Estimates, from a fitted model

Columns: ML-estimated second-order elastic constant C11 [gigapascals]; ML-estimated coefficient of thermal conductivity [W/(cm K)]; ML-estimated highest phonon frequency ω_max [THz]; ML-estimated hardness H [gigapascals]; ML-estimated bulk modulus [GPa]
Co$_2$Pd = 280 0.95 7.7 1.9 189
KSr$_3$Hf$_2$F$_{15}$ = 94 0.0126 17 2.7 56
AlInF$_6$ [R$\bar{3}$, rhombohedral] = 63 0.058 20 3.5 23.5
Nb$_{0.74}$Mo$_{0.26}$ = 287 0.65 7.4 2.5 193
CuNi$_3$F$_8$ = 143 0.051 17 3.9 101
CdV3 = 193 0.095 9.0 3.9 133
Y$_6$MgGe$_5$ = 148 0.073 7.5 5.0 76
YbCo$_2$Cu$_2$C = 234 0.088 18 5.2 148
La0.67Ho0.33 = 51 0.098 3.8 0.52 32.1
Ba$_2$LuTaO$_6$ (barium lutetium tantalate) = 294 0.0380 25 9 158
FCrV = 199 0.078 11 6.5 121
Al$_{0.16}$Rh$_{0.64}$Sc$_{6.32}$W$_{0.88}$ = 111 0.0209 8.3 3.2 76
Ni2O = 244 0.239 14 4.5 179
K$_4$O$_6$ = 47.8 0.0170 28 1.4 30.9
Hf0.8Ge0.2 = 208 0.149 6.5 7.7 128
Cs$_9$CuSi$_3$ClF$_{22}$ = 39.4 0.0091 23 2.2 24.0
K$_{0.25}$Ba$_{0.75}$ [Im$\bar{3}$m, cubic] = 10.9 0.089 3.1 0.37 6.9
Dy$_2$C$_2$O$_7$ = 219 0.0213 47 5.2 119
Si0.96Ti0.04 = 148 0.206 15 9 94
Sr$_3$CdSb$_2$O$_9$ = 215 0.0226 23 7.0 133
CuAg$_4$ = 136 3.46 5.6 1.6 110
Sc$_{0.75}$Yb$_{0.25}$F$_3$ = 188 0.0356 18 4.2 71
In$_4$Ga$_3$As$_4$P$_3$ = 116 0.065 11 5.2 70
F$_2$ [P6$_3$/mmc, hexagonal] = 6.7 0.0247 33 0.53 3.87